Rough figures, taken from calculations and perturbed at random

approximate HSE06 predicts that a nearest-neighbor P(Si)–F(C) pair in 4H-carborundum in P63mc has a (+/0) thermodynamic transition level above the valence band edge of 2.32 eV.

approximate HSE06 predicts that Ti on Zr's site next to a vacancy of O in monoclinic ZrO2 in P21/c has a (+/0) thermodynamic transition level above the valence band edge of 3.96 eV.

approximate HSE06 gives a nearest-neighbor Ti(Al)–La(Al) pair in alpha-aluminum(III) oxide in R-3c a (0/-) thermodynamic transition level above the valence band edge of 6.16 eV.

approximate HSE06 gives a nearest-neighbor Y(Hf)–Ti(Hf) pair in ferroelectric orthorhombic hafnium(IV) oxide (remark: the host may rearrange around Ti_Hf–Y_Hf(+1)) a (+/0) thermodynamic transition level above the valence band edge of 0.61 eV.